Rough figures, taken from calculations and perturbed at random

compound & space group & system & theory & remark & result \\
\hline
GaN & - & calcium–arsenic defect pair (CaGa–AsN) & approximate hybrid DFT (HSE06) & As_N–Ca_Ga(+4) can rearrange into a lower defect; As_N–Ca_Ga(+4) may not be converged; As_N–Ca_Ga can rearrange into a lower defect; the host may rearrange around As_N–Ca_Ga(+4) & pairing energy for As_N^{+} + Ca_Ga^{+} + 2 h⁺ → (As_N–Ca_Ga)^{4+} (energy cost of separating the pair) 2.26 eV \\
ZnTe & - & hafnium interstitial migration, 2+ charge state & approximate hybrid DFT (HSE06) & - & 3D migration energy barrier E_m 0.56 eV \\
Si & - & lithium interstitial migration, 1+ charge state & approximate DFT (r2SCAN) & - & 3D migration energy barrier E_m 0.84 eV \\
α-quartz SiO2 & P3221, no. 154 & lithium–gallium defect pair (Li_i–Ga_Si) & approximate hybrid DFT (HSE06) & Ga_Si–Li_i(-2) can rearrange into a lower defect; the host may rearrange around Ga_Si–Li_i(-2); some electrons of Ga_Si–Li_i(-2) may be the host's own; Ga_Si–Li_i can rearrange into a lower defect & transition level (0/2-) above E_v 7.28 eV \\
monoclinic HfO2 & P21/c, no. 14 & magnesium–indium defect pair (MgHf–InHf) & approximate hybrid DFT (HSE06) & the host may rearrange around In_Hf–Mg_Hf(+2); the host may rearrange around In_Hf(+1); the host may rearrange around Mg_Hf(+1) & pairing energy for In_Hf^{+} + Mg_Hf^{+} → (In_Hf–Mg_Hf)^{2+} (energy cost of separating the pair) 0.71 eV \\
4H-SiC & P63mc, no. 186 & scandium–chlorine defect pair (ScSi–ClC) & approximate hybrid DFT (HSE06) & - & acceptor level (0/-) below E_c 0.08 eV \\
bixbyite Sc2O3 & - & vacancy–nitrogen defect pair (VO–NO) & approximate hybrid DFT (HSE06) & - & pairing energy for N_O^{2+} + Vac_O^{2+} → (N_O–Vac_O)^{4+} (energy cost of separating the pair) -0.49 eV \\
BN & F-43m & Al migration by the interstitial mechanism, zinc-blende, charge +3 & approximate DFT (r2SCAN) & - & 3D migration energy barrier E_m 2.66 eV \\
GaAs & - & tellurium–indium defect pair (TeAs–InGa) & approximate hybrid DFT (HSE06) & - & pairing energy for neutral defects (energy cost of separating the pair) 0.29 eV \\
hexagonal La2O3 & P-3m1 & vacancy of La next to interstitial H & approximate hybrid DFT (HSE06) & - & pairing energy for Vac_La^{3-} + H_i^{+} → (Vac_La–H_i)^{2-} (energy cost of separating the pair) 1.38 eV \\